Estimated by a model fitted to DFT

Calculations on Pnnm CuSe2(001) on P6/mmm AlB2(0001) with ML-predicted r2SCAN+rVV10 yield a work of separation of 2 J/m².